crystal	method	remark	n at 633 nm
amorphous Hf58Al23La12Zr7 oxide	ML-r2SCAN with HSE06's shift	a learned potential made the glass; this method failed a lab check	2.01
melt-quenched amorphous Ta2O5-ZrO2 (36.1 mol% ZrO2, balance Ta2O5)	ML-r2SCAN with HSE06's shift	a learned potential made the glass; this method failed a lab check	2.13
amorphous B66Zn20Si14 oxide	ML-r2SCAN with HSE06's shift	a learned potential made the glass; this method failed a lab check	1.55
melt-quenched amorphous H63Si27Al10 (density 2.139 g/cm³)	ML-r2SCAN with HSE06's shift	a learned potential made the glass; this method failed a lab check	2.7
melt-quenched amorphous Bi2O3-Al2O3-La2O3 (28 mol% Al2O3 and 4 mol% La2O3, balance Bi2O3)	ML-r2SCAN with HSE06's shift	a learned potential made the glass; this method failed a lab check	2.23
melt-quenched amorphous Ta2O5-HfO2 (molar ratio 49.3:50.7)	ML-r2SCAN with HSE06's shift	a learned potential made the glass; this method failed a lab check	2.10
amorphous Hf73Al27 oxynitride with 33% N	ML-r2SCAN with HSE06's shift	a learned potential made the glass; this method failed a lab check	2.24
amorphous Si40Ti40Sc20 oxide	ML-r2SCAN with HSE06's shift	a learned potential made the glass; this method failed a lab check	1.92
melt-quenched amorphous SrO-doped SiO2 (18 mol% SrO)	ML-r2SCAN with HSE06's shift	a learned potential made the glass; this method failed a lab check	1.53
melt-quenched amorphous MgO-B2O3 (molar ratio 76.5:23.5)	ML-r2SCAN with HSE06's shift	a learned potential made the glass; this method failed a lab check	1.62
melt-quenched amorphous SnO2-SiO2-ZnO-HfO2 (molar ratio 65:18:9:8)	ML-r2SCAN with HSE06's shift	a learned potential made the glass; this method failed a lab check	1.95
melt-quenched amorphous W0.63Si0.37O2.44N0.13	ML-r2SCAN with HSE06's shift	a learned potential made the glass; this method failed a lab check	1.78
melt-quenched amorphous Sc2O3-Ta2O5-HfO2 (molar ratio 51.8:30:18.2)	ML-r2SCAN with HSE06's shift	a learned potential made the glass; this method failed a lab check	2.12
amorphous Mg66O34 oxide	ML-r2SCAN with HSE06's shift	a learned potential made the glass; this method failed a lab check	1.71
melt-quenched amorphous Y0.68Hf0.14Zr0.1Al0.08O0.78N0.56	ML-r2SCAN with HSE06's shift	a learned potential made the glass; this method failed a lab check	2.29
melt-quenched amorphous Al0.53Ca0.27Si0.2O1.34N0.09	ML-r2SCAN with HSE06's shift	a learned potential made the glass; this method failed a lab check	1.67
amorphous La53Zr26Mg21 oxide	ML-r2SCAN with HSE06's shift	a learned potential made the glass; this method failed a lab check	2.05
amorphous La54Si28B18 oxynitride with 31% N	ML-r2SCAN with HSE06's shift	a learned potential made the glass; this method failed a lab check	2.03
amorphous Sr58Hf32Si10 oxide	ML-r2SCAN with HSE06's shift	a learned potential made the glass; this method failed a lab check	1.84
amorphous In55Si30Sr9Sn6 oxide	ML-r2SCAN with HSE06's shift	a learned potential made the glass; this method failed a lab check	1.87
melt-quenched amorphous Y2O3-doped B2O3 (13 mol% Y2O3)	ML-r2SCAN with HSE06's shift	a learned potential made the glass; this method failed a lab check	1.59
melt-quenched amorphous Si0.73B0.27O0.41N0.97	ML-r2SCAN with HSE06's shift	a learned potential made the glass; this method failed a lab check	1.86
amorphous Si73C27 at 2.467 g/cm³	ML-r2SCAN with HSE06's shift	a learned potential made the glass; this method failed a lab check	3.7
melt-quenched amorphous Ta2O5-La2O3-Bi2O3-SiO2 (molar ratio 55.1:15.9:15.9:13.1)	ML-r2SCAN with HSE06's shift	a learned potential made the glass; this method failed a lab check	2.11